Estimates for ideal, clean interfaces

Task: estimate the surrogate r²SCAN+rVV10 result for the cubic Cu$_{3}$VS$_{4}$(110)/hexagonal AlN(11$\bar{2}$0) interface.
Answer: interface separation energy 1.06 J/m2

Q: What does surrogate r²SCAN+rVV10 give for Fd-3m LaPt2(111) on P63/mmc Ti3AlC2(0001)?
A: The interface separation energy is 3.44 J/m2.

Q: What does surrogate r²SCAN+rVV10 give for the cubic ScPtSb(110)/cubic MgSe$_{2}$(110) interface?
A: The interface separation energy is 1.77 J/m2.

Task: estimate the surrogate r²SCAN+rVV10 result for the cubic FeRh(111)/cubic CoSi(100) interface.
Answer: interface separation energy 3.63 J/m2